Estimates, from a fitted model

Columns: ML-estimated E_g [eV]; ML-estimated polycrystalline bulk modulus [GPa]
AlCdTeSb = 1.77, 50
tetragonal CuIn₀.₉₉Ga₀.₀₁Se₂ [I4̄2d] = 1.01, 56
CoI₂O₄ = 2.89, 40
CdSmBrO₂ = 3.70, 76
Nd5IO7 = 4.32, 100
Ba₆C₄Cl₉N₆ = 5.35, 32
LuAlCdO4 = 4.16, 160
Rb₂V₂PdS₆ = 1.04, 20
cubic Na₂LiIrC₆N₆ [Fm3̄m] = 5.75, 24
tetragonal CuGa₀.₉In₀.₁Se₂ [I4̄2d] = 1.59, 65
K₁.₉₄Na₀.₀₆FeGe₃Se₈ = 1.85, 21
Ga₀.₈Fe₁.₂O₃ = 2.13, 190
RbGeSb₃Se₇ = 1.30, 22
HoMgAgP₂ = 1.11, 71
NaYb₀.₉₅Sb₀.₀₅P₂S₆ = 1.82, 31
Mg₀.₆₉Mn₀.₃₁GeN₂ = 3.14, 160
Rb0.9K0.1Ge2I3O13 = 4.17, 33
Sr₂HoTaO₆ = 4.62, 150
Sr2NdVO5 [P21] = 1.58, 110
Al₀.₉In₀.₁Sb = 1.61, 55
monoclinic Cr₄GeSe₇ [Pc] = 0.81, 55
Sn0.6Ge0.4I2 = 2.19, 19
Mn₀.₉₅Zn₀.₀₅O₂ = 1.13, 180
Rb₁.₉₆K₀.₀₄OsI₆ = 1.20, 13